In place of calculations or measurements, all entries below give a machine-learned model's estimate of what the named method would yield. Some random noise has been added.

The estimated HSE06 pair binding strength (energy by which the neutral pair lies below its separate neutral constituents) for substitutional Co on the Zn site adjacent to substitutional S on the O site in wurtzite ZnO is 0.4 eV.
If you need the interfacial work of separation for the interface between V(110) and Zr-ended 211 MAX-type Zr2SnC(0001) containing 2.0e14 atoms/cm² of N (remark: not checked against measurements), estimated r2SCAN gives 4.0 J/m².
In estimated HSE06, the binding energy associated with Si with interstitial W sitting right next to the Li_i defect (remark: all defects neutral) is about 1.0 eV.
Estimated HSE06 puts the neutral-state binding energy for Se on the O sublattice and the Cl-on-O substitution side by side in bixbyite In2O3 at about -0.46 eV.
According to estimated HSE06, the defect-pair binding energy (all species neutral, positive for attraction) for the nearest-neighbour pair of Ni occupying one W site and As substituting for S in WS2 (P63/mmc) equals 0.7 eV.
The estimated HSE06 number for the pair binding energy (neutral charge states, negative if unbound) of S occupying one Si site as a nearest neighbour of the Nb interstitial in SiGe, ordered as zinc blende (the real alloy is random) is 1.4 eV.
Here the interfacial work of separation (both surfaces relaxed, impurity retained by the one that binds it more strongly) for Tl(0001) on Ti-ended 211 MAX-type Ti2AlN(0001) with O impurities at 8.1e14 cm⁻² where the two meet (remark: this method has passed no lab check, and failed one on pairs that react) is given by estimated r2SCAN+rVV10 as 0.6 J/m².
Question: For a film of Be(0001) on Nb-ended NbB2(0001) (aluminium diboride structure) with F impurities at 1.4e15 cm⁻² at the interface (remark: not checked against measurements), what is the relaxed separation work (lower of the values for leaving the impurity on the film or on the substrate) in estimated r2SCAN? Answer: about 0.1 J/m2.
For a system consisting of the 1NN complex of Ca occupying one Y site with the Fe interstitial in bixbyite Y2O3, the estimated HSE06 neutral-pair binding energy is about 5.0 eV.
The entry for the Zn interstitial at the plane of contact between TiSi and Ge(110) (remark: an idealized interface) records the estimated r2SCAN solute segregation energy (energy with the dopant at its preferred interface site less that with it in the semiconductor) as -2.7 eV.
Using estimated r2SCAN, we find that the energy of segregation (dopant at the optimal interface site minus dopant in the semiconductor) for the Be-on-Si substitution at the buried interface of PdSi (MnP type)-covered SiGe(110) (remark: an idealized interface) is -1.0 eV.
For a substitutional La atom and interstitial Mn on neighbouring sites in silicon, the binding energy (neutral pair relative to its separate neutral parts, positive if bound) expected from estimated HSE06 is 2.3 eV.
The table lists the estimated r2SCAN work of separation after relaxation for an overlayer of Sn(100) on FeB-type TiSi(001) with 11.3 atoms/nm² of F at the buried interface (remark: not checked against measurements) as about 0.2 J/m2.
For the sequential binding energy (energy with which the preformed neutral cluster holds one further neutral interstitial) for one Li atom in an interstitial position bound to the vacancy-dopant cluster BV in Ge, the estimated HSE06 value is 2.1 eV.
Using estimated r2SCAN, we find that the segregation energy (negative when the best interface site is more stable than a site inside the semiconductor) for a substitutional Ge atom located at the Si(110)/CoSi2 (fluorite type) boundary (remark: an idealized interface) is 0.5 eV.
Using estimated HSE06, we find that the complex binding energy (sum of the two neutral formation energies minus that of the neutral pair) for the first-neighbour pair formed by a single Cd atom replacing Ge and a substitutional Cr atom in germanium is 0.2 eV.
According to estimated HSE06, the capture energy (drop in energy on adding one neutral interstitial to the neutral cluster) for an interstitial Fe atom attached to the Zn3V complex in Ge (Fd-3m) equals 1.7 eV.
Estimated HSE06 neutral binding energy (referenced to the two isolated neutral defects, positive if pairing is favoured) for S on the N sublattice with one Na atom in an interstitial position as its nearest neighbour in wurtzite GaN: about 0.6 eV.
